CaSnP2 (I-42d) by ML-r2SCAN+rVV10 (remark: without LO-TO splitting) -> highest-frequency Γ mode without LO–TO splitting 352 cm⁻¹
amorphous Zn0.43Sn0.26Mg0.18Ga0.13O1.32 by ML-r2SCAN+rVV10 (remark: a learned potential made the glass) -> material density 5.55 g cm⁻³
nickel scandium oxide (NiSc2O4) (Cmc21) by ML-r2SCAN+U and HSE06 -> static relative permittivity 15.0
intermetallic CrCoZn (P21/m) by ML-r2SCAN -> predicted energy band gap 0.00 eV
Ta3Zn (P4/mmm), (221) surface by ML-r2SCAN -> work function φ 4.10 eV
Al10Ga5Ru2Rh3O30(-311) slab (P1) by ML-r2SCAN -> surface energy σ 1.61 J m-2
strontium gallium oxide (SrGa2O4) (Ama2), interstitial Ga (Ga_i) diffusion, ion charge: 1, path: the easiest by ML-r2SCAN on a learned potential's paths -> activation energy for migration 0.79 eV
amorphous Ti0.48Ba0.21Ta0.16Zr0.15O1.87 by ML-r2SCAN (remark: a learned potential made the glass) -> εs 21.2
ScO3ZnAl (P2/m) by ML-r2SCAN -> intraband plasma frequency 2.77 eV
largely disordered TlAl deposited on a-ZrO2, interfacial oxygen 7 nm⁻² by ML-r2SCAN (remark: a learned potential made the glass) -> work of separation with slabs frozen at the interface geometry 3.59 J m-2
Ti7VGe6Se8S(011) slab (Amm2) by ML-r2SCAN -> work function φ 4.62 eV
K2Rb2SiSnTe6 (P-3m1) by ML-r2SCAN+rVV10 -> predicted energy band gap 0.27 eV
Gd6CrSi2S14 (P1), temperature: 300 by ML-r2SCAN -> isotopically pure average lattice thermal conductivity at 300 K (r2SCAN, BTE) 1.48 W/(m·K)
C17H13Cl2NO4 (P-1) by ML-r2SCAN, quasi-harmonic to first order -> r²SCAN orientation-averaged coefficient of linear thermal expansion at 300 K 21.5 ppm/°C
Fm-3m CaO(100) with a P63/mmc Hf2S(0001) overlayer by ML-r2SCAN+rVV10 (remark: this method failed a lab check) -> W_sep 1.25 J m-2
CdC10N2H8I2(201) slab (Cmmm), from the bulk band edges by ML-r2SCAN -> valence band maximum below the vacuum level 5.95 eV
Ca solute in Cu at 450 K by ML-r2SCAN -> grain boundary segregation free energy -1.41 eV
C8H6F3N5O2 (P-1) by ML-r2SCAN (remark: without LO-TO splitting) -> highest-frequency Γ mode without LO–TO splitting 3183 cm⁻¹
intermetallic Ti2Co3Al (P4/mmm) by ML-r2SCAN -> intraband plasma frequency 3.43 eV
ZrTiCu4 (P4/mmm), neutral Ti vacancy, Ti-rich by ML-r2SCAN -> ΔEf 2.10 eV
P42/mnm SnO2(100) with a F-43m GaSb(110) overlayer by ML-r2SCAN+rVV10 (remark: this method failed a lab check) -> W_sep 0.93 J m-2
radium ruthenium hydride (Ra2RuH6) (Fm-3m) by ML-r2SCAN+rVV10 -> conduction-band effective mass 0.86 m₀
La2Yb3NiSbO2 (P4/mbm) by ML-r2SCAN -> modulus of rigidity 43.9 GPa
Ti2CSn2 (Fdd2), (111) surface by ML-vdW-DF-cx -> work function φ 4.26 eV